Predictions of a model fitted to DFT for known or invented materials (not first-principles results):

LaBiO3/PbSnO3 interface (substrate: SrTiO3(001)) by an ML model of a dielectric-dependent hybrid with spin–orbit coupling (remark: this method failed a lab check) -> conduction band lineup (PbSnO3 measured from LaBiO3) -0.60 eV
Sr0.5Pb0.5Ti0.75Ge0.25O3/Ba0.5Pb0.5SnO3 interface (substrate: KTaO3(001)) by an ML model of a dielectric-dependent hybrid with spin–orbit coupling (remark: this method failed a lab check) -> conduction band lineup (Ba0.5Pb0.5SnO3 measured from Sr0.5Pb0.5Ti0.75Ge0.25O3) -0.29 eV
Y0.5Bi0.5ScO3/BaSnO3 interface (substrate: SrTiO3(001)) by an ML model of a dielectric-dependent hybrid with spin–orbit coupling (remark: this method failed a lab check) -> conduction band lineup (BaSnO3 measured from Y0.5Bi0.5ScO3) -2.20 eV
β-Al0.5In0.5GaO3/β-AlGaO3 interface (substrate: β-AlGaO3(010)) by an ML model of a dielectric-dependent hybrid with spin–orbit coupling (remark: this method failed a lab check) -> conduction band lineup (β-AlGaO3 measured from β-Al0.5In0.5GaO3) 1.37 eV